Estimates, from a fitted model

# ML-estimated band gap [eV]; ML-estimated heat of formation [eV/atom]; ML-estimated highest optical phonon frequency [cm⁻¹]; ML-estimated coefficient of linear thermal expansion [10⁻⁶/K]; ML-estimated bulk modulus K [GPa]
GeSb4Te6.86Se0.14 = 0.39 -0.15 169 19 35.9
orthorhombic CsPbBr2.47Cl0.53 (Pnma) = 2.49 -1.46 153 31 15.9
Ge3K4S9Te5 = 1.97 -0.67 383 27 18.9
monoclinic B2BaO6Pb2 (P2_1/c) = 3.56 -2.28 1253 17 49.4
CdSe0.99C0.01O4 = 4.11 -1.10 926 11 63
MgGeAs2 = 1.49 -0.34 313 5.2 63
NaZn0.97Be0.03P = 1.83 -0.53 396 24 44.1
Al3CsO5 = 6.80 -3.22 959 9 81
Cu2Zn0.79Cd0.21SnS4 = 1.47 -0.58 358 9 70
ZrSe1.92S0.08 = 1.12 -1.52 278 14 36.2
TlCrCd2Se4 = 1.22 -0.59 276 10 38.6
P6Si2Sr5 = 1.61 -1.08 487 12 53
Mg0.92Ni0.08Sc3AgS6 = 2.20 -1.77 384 8 80
Cl14Cu3Os2 = 1.14 -0.63 391 25 15.4
Sr0.04Ca0.96O = 6.78 -3.28 381 13 112
Rb2ZnTe2 = 3.08 -1.01 179 27 17.8
AgCe2RbSe4 = 1.63 -1.73 194 15 37.9
Gd3Hg2Na3Pt4Se12 = 1.21 -1.06 225 14 54
Hg3InNaS5 = 2.04 -0.53 357 14 39.6
orthorhombic AgSe3TlZr (Cmcm) = 0.89 -0.90 220 14 39.0
As0.92P0.08Sb0.15 = 0.78 0.00 315 13 43.8
Al0.28In0.72CuS2 = 1.81 -0.72 439 9 75
Ba2CuMoO6 = 2.03 -2.43 798 11 113
hexagonal CaInMg2N3 (P6_3/mmc) = 2.21 -0.76 643 11 106